# Predictions of a model fitted to DFT for possibly hypothetical materials (not first-principles results)

With ML-r2SCAN meta-GGA, we obtain for orthorhombic MnV2Zn5Pd6Au2 in Cmc2_1 an estimated band gap of 0.00 eV. Calculations on hexagonal Ca2Ce5NbAs8 in P6_3/mmc with ML-r2SCAN meta-GGA yield an estimated band gap of 0.00 eV. With ML-r2SCAN+rVV10, we obtain for triclinic CaBi2SiO6 in P-1 an estimated band gap of 3.33 eV. With ML-r2SCAN meta-GGA, we obtain for MgVAsRhAu10 in I-4 an estimated band gap of 0.00 eV.